AlSnN (space group Pca21) | ML-DFT (r2SCAN) | shear modulus 40 GPa
Ta4NbV6Fe2B5 (space group C2/m) | ML-DFT (r2SCAN) | shear modulus 157 GPa
LaInAl (space group C2/m) | ML-DFT (r2SCAN) | shear modulus 40 GPa
ordered Zr1.5Ti0.5N (space group I4) | ML-DFT (r2SCAN) | shear modulus 91 GPa